Surrogate-model predictions

crystal  symmetry  system  method  migration barrier [eV]
SnO₂ (tin dioxide)  P4₂/mnm, #136  platinum hopping between interstitial positions, rutile, charge state 0  ML-predicted HSE06  0.74
Si  Fd-3m  Au migration by the interstitial mechanism, diamond-cubic, charge -1  ML-predicted HSE06  0.66
ZrSiO₄ (zirconium silicate)  I4₁/amd, #141  lutetium hopping between interstitial positions, zircon-type, charge state +1  ML-predicted r2SCAN  0.35
CaF₂ (calcium fluoride)  Fm3̄m, #225  bromine–vacancy pair moving on the fluorine sublattice, fluorite-type, charge state +3  ML-estimated HSE06  1.98
ZnTe (zinc telluride)  F4̄3m, #216  tungsten hopping between interstitial positions, zinc-blende, charge state +4  ML-predicted r2SCAN  1.5
YOF (yttrium oxyfluoride)  R3̄m, #166  chromium hopping between interstitial positions, rhombohedral, charge state 0  surrogate r2SCAN  1.63
Ge  Fd-3m  Mn migration by the interstitial mechanism, diamond-cubic, charge +2  ML-estimated r2SCAN  0.5
BeO  P63mc  Ge migration by the vacancy mechanism, wurtzite, on Be's site, paired with a vacancy of Be, charge 0  estimated r2SCAN  2.31
SiO₂ (silica)  P3₂21, #154  fluorine–vacancy pair moving on the oxygen sublattice, α-quartz, charge state +3  ML-predicted HSE06  3.27
ZrO2  P21/c  Ta migration by the interstitial mechanism, monoclinic, charge +4  surrogate r2SCAN  2.27
SiC (silicon carbide)  F4̄3m, #216  vanadium hopping between interstitial positions, 3C, charge state +1  ML-estimated HSE06  2.89
Si₂N₂O (disilicon dinitride oxide)  Cmc2₁, #36  ruthenium hopping between interstitial positions, orthorhombic, charge state +1  estimated r2SCAN  0.65
Ga₂O₃ (gallium oxide)  C2/m, #12  antimony hopping between interstitial positions, β-phase, charge state +1  estimated r2SCAN  0.62
NiSi  Pnma  Co migration by the vacancy mechanism, orthorhombic, on Si's site, paired with a vacancy of Si  ML-estimated r2SCAN  1.78
Al₂O₃ (alumina)  R3̄c, #167  nitrogen hopping between interstitial positions, corundum, charge state +1  ML-estimated r2SCAN  2.1
HfSiO₄ (hafnium silicate)  I4₁/amd, #141  boron hopping between interstitial positions, zircon-type, charge state +1  estimated r2SCAN  1.1
ZnSe  F-43m  Zr migration by the vacancy mechanism, zinc-blende, on Zn's site, paired with a vacancy of Zn, charge 0  estimated r2SCAN  1.64
HfO₂ (hafnium oxide)  P2₁/c, #14  sulfur hopping between interstitial positions, monoclinic, charge state 0  ML-estimated HSE06  1.86
C (carbon)  Fd3̄m, #227  hafnium–vacancy pair moving on the carbon sublattice, diamond-cubic, charge state 0  ML-predicted r2SCAN  9.76
WSe2  P63/mmc  Br migration by the interstitial mechanism, bulk 2H, charge +1  ML-r2SCAN  0.98
CdTe (cadmium telluride)  F4̄3m, #216  niobium–vacancy pair moving on the cadmium sublattice, zinc-blende, charge state -2  ML-estimated HSE06  1.44
LiTaO₃ (lithium tantalate)  R3c, #161  germanium hopping between interstitial positions, rhombohedral, charge state 0  ML-r2SCAN  0.69
GeO2  P42/mnm  Ar migration by the interstitial mechanism, rutile, charge +2  ML-estimated r2SCAN  0.89
AlN  P63mc  Mn migration by the interstitial mechanism, wurtzite, charge +1  ML-predicted r2SCAN  2.61
SrTiO₃ (strontium titanate)  I4/mcm, #140  chlorine–vacancy pair moving on the oxygen sublattice, tetragonal, charge state +1  ML-estimated r2SCAN  2.2
SnO (tin monoxide)  P4/nmm, #129  sulfur–vacancy pair moving on the oxygen sublattice, tetragonal, charge state 0  ML-estimated r2SCAN  1.96
NiSi₂ (nickel disilicide)  Fm3̄m, #225  hydrogen–vacancy pair moving on the nickel sublattice, fluorite-type  surrogate r2SCAN  1.87
SiGe  F-43m  Co migration by the interstitial mechanism, ordered zinc-blende, charge 0  ML-estimated HSE06  0.41
TiN (titanium nitride)  Fm3̄m, #225  gold–vacancy pair moving on the nitrogen sublattice, rock-salt  estimated r2SCAN  3.47
Si3N4  P63/m  B migration by the interstitial mechanism, β-phase, charge +3  surrogate HSE06  0.71
TiC (titanium carbide)  Fm3̄m, #225  tin–vacancy pair moving on the carbon sublattice, rock-salt  estimated r2SCAN  5.32
In₂O₃ (indium oxide)  Ia3̄, #206  carbon–vacancy pair moving on the oxygen sublattice, bixbyite, charge state +2  ML-estimated r2SCAN  1.79